Surrogate-model predictions

ML-predicted r2SCAN meta-GGA predicts that Asᵢ migration in corundum alumina (space group R3̄c) (q = +3) has a migration barrier of 2.95 eV.

ML-estimated r2SCAN meta-GGA gives In migration by the interstitial mechanism in SiC (space group P63mc) (4H, charge +1) a migration barrier of 2.22 eV.

estimated HSE06 hybrid DFT gives the Si-Sr pair (SiO–SrHf) in monoclinic hafnium oxide (remark: shallow levels aren't counted) a charge-state transition level (2+/0) under the CBM of 2.5 eV.

ML-HSE06 hybrid DFT gives F on O's site next to Te on O's site in monoclinic ZrO2 (space group P21/c) an E_bind (E_F = E_v + E_g/2, > 0 is attractive) of 0.4 eV.

ML-HSE06 hybrid DFT gives Brᵢ migration in zinc blende ZnSe (space group F4̄3m) (q = +3) a migration barrier of 1.03 eV.

surrogate HSE06 hybrid DFT gives the Sb-Li pair (Sb_Si–Liᵢ) in diamond cubic silicon (space group Fd3̄m) (remark: shallow levels aren't counted) a charge-state transition level (2+/0) referenced to the VBM of 0.99 eV.

surrogate HSE06 hybrid DFT predicts that the Sc-Cu pair (Sc_Si–Cuᵢ) in alpha-quartz silica has an E_bind (Sc_Si[-] + Cuᵢ[+] → (Sc_Si-Cuᵢ)[0], > 0 is attractive) of 1.56 eV.

ML-r2SCAN meta-GGA gives Agᵢ migration in wurtzite gallium nitride (space group P6₃mc) (q = +2) a migration barrier of 0.81 eV.

ML-r2SCAN meta-GGA predicts that Nᵢ migration in β-gallium oxide (space group C2/m) (q = -3) has a migration barrier of 1.49 eV.

ML-estimated HSE06 hybrid DFT gives the Te-H pair (Te_Sb–Hᵢ) in zinc blende gallium antimonide (remark: shallow levels aren't counted) a charge-state transition level (2+/0) referenced to the VBM of 0.05 eV.

ML-estimated HSE06 hybrid DFT predicts that the I-H pair (I_Se–Hᵢ) in 2H-tungsten diselenide has an E_bind (I_Se[+] + Hᵢ[+] → (I_Se-Hᵢ)[2+], > 0 is attractive) of -0.45 eV.

surrogate HSE06 hybrid DFT gives the Ge-Li pair (GeIn–LiIn) in bixbyite indium oxide (space group Ia3̄) an E_bind (Ge_In[+] + Li_In[0] → (Ge_In-Li_In)[+], > 0 is attractive) of 0.49 eV.

surrogate HSE06 hybrid DFT predicts that the S-N pair (S_Ge–Nᵢ) in diamond-cubic germanium (space group Fd3̄m) has an E_bind (S_Ge[+] + Nᵢ[0] → (S_Ge-Nᵢ)[+], > 0 is attractive) of 1.51 eV.

estimated HSE06 hybrid DFT gives the Cl-vacancy pair (ClO–VO) in zircon (ZrSiO₄) (remark: shallow levels aren't counted) a charge-state transition level (3+/+) referenced to the VBM of 3.19 eV.

ML-HSE06 hybrid DFT predicts that Mg on Sn's site next to interstitial Cu in rutile SnO2 (space group P42/mnm) has an E_bind (Mg_Sn[0] + Cuᵢ[2+] → (Mg_Sn-Cuᵢ)[2+], > 0 is attractive) of 1.68 eV.

surrogate HSE06 hybrid DFT gives Sn on Zn's site next to Ta on Zn's site in wurtzite ZnO (space group P63mc) an E_bind (Sn_Zn[2+] + Ta_Zn[3+] → (Sn_Zn-Ta_Zn)[5+], > 0 is attractive) of -2.21 eV.